These calculated values have been blurred a little, so none is exact

| compound | symmetry | system | method | binding energy (positive if they attract) (Ba_Hf(-2) + Ta_Hf(0) → Ba_Hf–Ta_Hf(-2)) [eV] |
|---|---|---|---|---|
| monoclinic HfO2 | P21/c | complex of Ba substituting for Hf and a Ta atom occupying a Hf site | approximate HSE06 | 0.53 |